Ca2NiO3Br (space group P4/nmm)
functional: ML-r2SCAN+U
formation energy: -2.25 eV atom⁻¹

CaMgMn3O8 (space group #164)
functional: ML-r2SCAN+U
formation energy: -2.29 eV atom⁻¹

calcium dialuminate (CaAl4O7) (space group #148)
functional: ML-r2SCAN
formation energy: -3.27 eV atom⁻¹

Ca3Sc3Cu2AuS9 (space group #1)
functional: ML-r2SCAN
formation energy: -1.76 eV atom⁻¹